Surrogate-model predictions

crystal	functional	remark	work of separation [J m⁻²]
film of MAX-phase Ti2GaN(0001) on trigonal Mg4Ta2O9(0001)	ML-predicted r2SCAN+rVV10	this method failed a lab check: work of separation	2.52
Immm Sr2PdO3(001) on P-3m1 SnSe2(0001)	ML-predicted r2SCAN+rVV10	-	0.53
film of orthorhombic AuSn4(110) on fluorite-type PrH2(110)	ML-predicted r2SCAN+rVV10	-	1.43
P4/nmm CaHBr(001) on Fm-3m AgCl(100)	ML-predicted r2SCAN+rVV10	-	0.46
film of orthorhombic Zr2Se(010) on hcp Er(10-11)	ML-predicted r2SCAN+rVV10	-	2.68
La(001) on CuAl2-type Mo2B(101)	ML-predicted r2SCAN+rVV10	this method has passed no lab check, and failed one on pairs that react	3.23
film of orthorhombic Ir2Si(100) on orthorhombic NiGe(101)	ML-predicted r2SCAN+rVV10	-	3.76
film of rhombohedral Cs2O(0001) on monoclinic Ta2O5(111)	ML-predicted r2SCAN+rVV10	-	0.57
film of L21 Co2MnSn(100) on cubic BaF2(110)	ML-predicted r2SCAN+rVV10	this method failed a lab check: work of separation	0.68
film of A15 Cr3Si(100) on orthorhombic NiSi(001)	ML-predicted r2SCAN+rVV10	-	3.97
film of orthorhombic LaAsTe(001) on tetragonal AgLaOS(001)	ML-predicted r2SCAN+rVV10	-	1.57
film of cubic PdCu3(111) on fcc Cu(100)	ML-predicted r2SCAN+rVV10	-	3.37
film of orthorhombic Pd3S(001) on orthorhombic Gd3GaO6(110)	ML-predicted r2SCAN+rVV10	this method failed a lab check: work of separation	1.28
film of cubic ScPd3(111) on hexagonal LiO(0001)	ML-predicted r2SCAN+rVV10	this method failed a lab check: work of separation	2.23
Im-3m W(110) on F-43m CdSe(100)	ML-predicted r2SCAN+rVV10	this method failed a lab check: work of separation	2.33
film of cubic Mo3Ga(100) on 413 MAX phase AlTi4N3(0001)	ML-predicted r2SCAN+rVV10	-	5.03
Ta(110) on Ta3N5(011) (pseudobrookite structure)	ML-predicted r2SCAN+rVV10	this method failed its lab check	2.94
film of hexagonal InGaO3(10-12) on tetragonal Sr4As2O(001)	ML-predicted r2SCAN+rVV10	-	1.11